The numbers that follow are not calculations or measurements: all are machine-learned estimates of what the specified method would give. Some random noise has been added.

For reference, the estimated hybrid DFT (HSE06) E_bind (neutral defects, energy released on pairing) for Se on O's site next to interstitial F in theta-Al2O3 (C2/m) is -0.1 eV.
Based on estimated DFT (r2SCAN), the segregation energy for Se on a host lattice site sitting between the amorphous Ho<sub>0.7</sub>Si<sub>0.3</sub>O<sub>1.41</sub>N<sub>0.16</sub> film and the Ge(001) surface (remark: an idealized interface; a learned potential made the glass) is estimated at -1.3 eV.
In the estimated hybrid DFT (HSE06) description of a Na<sub>i</sub>-Cd<sub>Si</sub> pair in zinc blende SiGe (an ordered alloy), the binding energy for neutral pair from neutral constituents (isolated defects minus complex) is 1.8 eV.
Estimated hybrid DFT (HSE06) E_b (neutral pair from neutral constituents, positive if bound) for an interstitial sulfur atom complexed with an interstitial boron atom (S_i–B_i) in cuprite (red copper oxide): 2.4 eV.
The table lists the estimated DFT (r2SCAN) relaxed film-substrate work of separation for the interface between Cu(111) and bixbyite-type Y<sub>2</sub>O<sub>3</sub>(110) containing B at a coverage of 1/3 ML (remark: not checked against measurements) as 2.0 J m⁻².
The short answer is that the estimated r2SCAN+rVV10 relaxed work of separation (impurity left on the energetically preferred surface) for the AgMg(110)/wurtzite-type GaN(10-10) stack with Cl at a dose of 6.1e14 cm^-2 between the layers (remark: this method failed its lab check) is 1.0 J m⁻².
The estimated DFT (r2SCAN) prediction for the interfacial segregation energy (energy at the preferred interface site, taking the semiconductor interior as zero) of the Sb/SiGe(001) heterointerface hosting Mo at an interstitial site (remark: an idealized interface) is -1.4 eV.
In this work, the relaxed work of separation (cost per unit area of detaching the film, with the impurity on the more favourable face) for the NiAl(110)/FeSi-type CoSi(001) interface with B impurities at 1.1e15 cm⁻² (remark: this method has passed no lab check, and failed one on pairs that react) at the estimated r2SCAN+rVV10 level is about 2.85 J m⁻².
Note that the estimated r2SCAN+rVV10 relaxed interfacial work of separation for Fe2P-type Pd<sub>2</sub>Si(10-11) covered first with 1.71 ML of Cl and then with Pb(001) (remark: this method has passed no lab check, and failed one on pairs that react) is 1.4 J m⁻².
